Estimates for ideal, clean interfaces

| formula | theory | work of separation [J/m²] |
|---|---|---|
| Pnma ZrPtGe(001) on Cmcm ZrSi(010) | estimated r²SCAN+rVV10 | 2.93 |